Surrogate-model predictions

formula	symmetry	system	functional	remark	result
wurtzite GaN	P63mc	F at a site normally held by N as a nearest neighbour of a single C atom replacing Ga	ML-predicted HSE06	shallow levels aren't counted	thermodynamic +1/0 level above the valence band 3.17 eV
β-Ga2O3	-	Re_Ga-O_i pair	ML-HSE06	shallow levels aren't counted	+2/+1 thermodynamic level (from VBM) 2.13 eV
beta-SiC	-	complex of Cl substituting for C and substitutional N on the C sublattice	ML-predicted HSE06	shallow levels aren't counted	thermodynamic +1/0 level above the valence band 2.09 eV
Hf0.5Zr0.5O2 in hafnia's polar orthorhombic form, with Hf and Zr in alternate (001) planes	-	As_Hf substitution paired with magnesium in place of one zirconium atom	ML-predicted HSE06	shallow levels aren't counted	ε(-3/-5) above the valence band maximum 5.08 eV